Machine-learning estimates, not calculations

[ML-DFT-HSE06] GaInO4Zn (No. 10), B_In-Br_O associate, ordered alloy structure: binding energy (energy released on pairing) for Fermi energy at the valence band edge = 1.19 eV
[ML-predicted DFT-HSE06] GaP, N_P-Ti_Ga associate (remark: shallow levels aren't counted): (0/−1) thermodynamic transition level above the valence band edge = 1.74 eV
[surrogate DFT-HSE06] monoclinic O2Zr (No. 14), Lu_Zr-S_O associate: binding energy (energy released on pairing) for (Lu_Zr-S_O)^{+7} from Lu_Zr^{+1} + S_O^{+6} = 1.04 eV
[ML-predicted DFT-HSE06] rhombohedral AlLaO3, C_O-In_La associate: binding energy (energy released on pairing) for (C_O-In_La)^{0} from C_O^{0} + In_La^{0} = 0.65 eV
[ML-estimated DFT-HSE06] cubic AsB, V_B-N_i associate: binding energy (energy released on pairing) for Fermi energy at the conduction band edge = 0.73 eV
[ML-predicted DFT-HSE06] monoclinic HfO2, In_Hf-Te_O associate: binding energy (energy released on pairing) for neutral pair from neutral constituents = 2.18 eV
[ML-predicted DFT-HSE06] h-BN (No. 194), Y_B-Y_B associate (remark: shallow levels aren't counted): (+1/0) thermodynamic transition level below the conduction band edge = 4.06 eV
[ML-predicted DFT-HSE06] Ge, P_Ge-Y_Ge associate: binding energy (energy released on pairing) for (P_Ge-Y_Ge)^{0} from P_Ge^{+1} + Y_Ge^{-1} = 0.89 eV
[estimated DFT-HSE06] SeZn, migration of the Au interstitial, +1 charge state: migration barrier = 0.46 eV
[surrogate DFT-HSE06] HfZrO4 (Pc), Re on Hf's site next to a vacancy of O, an ordered alloy: binding energy (energy released on pairing) for (Re_Hf-V_O)^{+5} from Re_Hf^{+3} + V_O^{+2} = -0.4 eV
[estimated DFT-HSE06] 2H-Se2W, Cu_i-Cu_i associate: binding energy (energy released on pairing) for neutral pair from neutral constituents = 0.5 eV
[ML-estimated DFT-r2SCAN] Si, diffusion of the Fe_Si-V_Si complex, +1 charge state: migration barrier = 1.41 eV
[ML-DFT-HSE06] beta-Ga2O3 (C2/m), K on Ga's site next to a vacancy of Ga: binding energy (energy released on pairing) for (K_Ga-V_Ga)^{+1} from K_Ga^{0} + V_Ga^{+1} = 2.81 eV
[surrogate DFT-HSE06] OZn, Ba_Zn-Cu_Zn associate (remark: shallow levels aren't counted): (+1/0) thermodynamic transition level below the conduction band edge = 2.26 eV
[ML-DFT-HSE06] zinc-blende GeSi, Se_Ge-F_i associate, ordered alloy structure: binding energy (energy released on pairing) for neutral pair from neutral constituents = 1.5 eV
[estimated DFT-r2SCAN] AlAs, migration of the B interstitial, neutral: migration barrier = 0.75 eV
[ML-DFT-HSE06] tetragonal O3SrTi (No. 140), Hf_Sr-O_i associate (remark: shallow levels aren't counted): (0/−2) thermodynamic transition level above the valence band edge = 3.36 eV
[ML-predicted DFT-HSE06] hexagonal La2O3 (P-3m1), Fe on La's site next to Te on O's site: binding energy (energy released on pairing) for (Fe_La-Te_O)^{+2} from Fe_La^{0} + Te_O^{+2} = 1.56 eV
[ML-estimated DFT-HSE06] C (Fd-3m), Al on C's site next to Bi on C's site (remark: shallow levels aren't counted): (0/−1) thermodynamic transition level above the valence band edge = 4.47 eV
[estimated DFT-HSE06] AlN, Fe_Al-Fe_Al associate: binding energy (energy released on pairing) for neutral pair from neutral constituents = 0.2 eV
[estimated DFT-r2SCAN] MgO (Fm-3m), Sr migration by the interstitial mechanism, rock-salt, charge +2: migration barrier = 1.78 eV
[estimated DFT-r2SCAN] Al2O3 (C2/m), C migration by the interstitial mechanism, θ-phase, charge 0: migration barrier = 1.57 eV
[ML-predicted DFT-HSE06] 3C-SiC (F-43m), K on C's site next to a vacancy of Si (remark: shallow levels aren't counted): (−1/−2) thermodynamic transition level above the valence band edge = 2.12 eV
[surrogate DFT-HSE06] 2H-MoS2 (P63/mmc), Ba on Mo's site next to Si on Mo's site: binding energy (energy released on pairing) for (Ba_Mo-Si_Mo)^{0} from Ba_Mo^{0} + Si_Mo^{0} = 1.6 eV
[ML-estimated DFT-HSE06] bixbyite In2O3, Be_i-N_i associate: binding energy (energy released on pairing) for neutral pair from neutral constituents = 2.32 eV
[ML-DFT-r2SCAN] GaSb, diffusion of the Hf_Ga-V_Ga complex, neutral: migration barrier = 1.83 eV
[ML-DFT-HSE06] rutile GeO2, Na_Ge-H_i associate: binding energy (energy released on pairing) for (Na_Ge-H_i)^{-1} from Na_Ge^{-2} + H_i^{+1} = 1.68 eV
[ML-predicted DFT-r2SCAN] O3Sc2 (No. 206), migration of the Ca interstitial, bixbyite, +2 charge state: migration barrier = 1.83 eV
[ML-predicted DFT-HSE06] O2Sn (No. 136), diffusion of the As_O-V_O complex, rutile, +1 charge state: migration barrier = 2.52 eV
[surrogate DFT-HSE06] wurtzite GaN (P63mc), C on N's site next to interstitial Na: binding energy (energy released on pairing) for (C_N-Na_i)^{0} from C_N^{-1} + Na_i^{+1} = 0.65 eV
[ML-estimated DFT-HSE06] CdTe, I_Te-P_Te associate: binding energy (energy released on pairing) for Fermi energy at mid-gap = 0.38 eV
[ML-estimated DFT-r2SCAN] CaF2 (No. 225), migration of the Ga interstitial, fluorite-type, +3 charge state: migration barrier = 1.92 eV